Neural-network predictions for possibly hypothetical materials (not simulated directly).

Compound; Space group; System; Method; Remark; Result
non-crystalline 58.2ZnO·21.2La2O3·20.6GeO2; -; -; ML-r²SCAN+rVV10; a learned potential made the glass; Young's modulus E 80 GPa
non-crystalline 65.3Ta2O5·34.7TeO2; -; -; ML-r²SCAN+rVV10; a learned potential made the glass; Young's modulus E 81 GPa
non-crystalline 63.9ZrO2·23.8Al2O3·12.2B2O3; -; -; ML-r²SCAN+rVV10; a learned potential made the glass; density ρ 4.27 g/cm³
TiCr7; #229; -; ML-DFT (PBEsol); -; predicted bandgap 0.00 eV
LaBO3; #167; O-site F (FO); ML-hybrid DFT (HSE06); further charges may be stable; (+/0) donor level above the valence band 5.06 eV
TlMoF6; #12; -; ML-hybrid DFT (HSE06); -; predicted bandgap 2.23 eV
CuAl2SbO6; #33; -; ML-r²SCAN+rVV10; -; formation energy per atom -2.26 eV atom⁻¹
P63/mmc Ti(0001) on F-43m BAs(100); -; -; ML-r²SCAN+rVV10 with HSE06 band edges; this method failed a lab check; n-type SBH 1.08 eV
BeCd2W3C2N4; #194; -; ML-DFT (r2SCAN); -; modulus of rigidity 118 GPa
(11-20)-oriented BeSi4Y surface; #156; -; ML-r²SCAN+rVV10; -; γ_surf 1.27 J m⁻²
non-crystalline Si0.89B0.06Al0.05O1.367N0.385; -; -; ML-DFT (r2SCAN); a learned potential made the glass; static relative permittivity ε_r 4.72
KSb; #14; Sb-site C (CSb); ML-hybrid DFT (HSE06); further charges may be stable; (0/-) acceptor level above the valence band 1.03 eV